| Crystal | Space group | Theory | Predicted smallest direct gap including spin–orbit coupling (SOC) [eV] |
|---|---|---|---|
| NpTlWO7 | P4/mmm, No. 123 | ML-hybrid DFT (HSE06) | 2.63 |